Properties predicted by machine learning for possibly hypothetical materials (not calculations).

ML-r2SCAN run on Hf2VS4 (C2/m) finished: bulk modulus = 83 GPa
ML-r2SCAN run on Ca2CoPt3Si4 (P-4m2) finished: estimated band gap = 0.0 eV
ML-r2SCAN with HSE06 band edges run on Nb2Se3 contact to ZnS(001) (remark: this method failed a lab check) finished: electron barrier = 1.6 eV
ML-r2SCAN run on orthorhombic CaCoGa3 (Pnma) finished: plasma frequency = 2.8 eV
ML-r2SCAN run on monoclinic AgCrZrS4 (Cm), Vac(Cr)^{0} defect, Cr-rich finished: formation energy = 4.6 eV
an ML model of a dielectric-dependent hybrid + spin-orbit coupling run on junction between SrHfO3 and BiInO3 on a (001) KNbO3 substrate (remark: this method failed a lab check) finished: electron barrier from the first layer into the second = -1.5 eV
ML-PBEsol run on hexagonal Cr6Si2B (P-62m) finished: resistivity at 300 K = 88 μΩ cm
ML-r2SCAN+rVV10 run on antifluorite-type Li2O(111)–Al3Sc(111) interface (remark: this method failed a lab check) finished: work of separation = 0.5 J/m²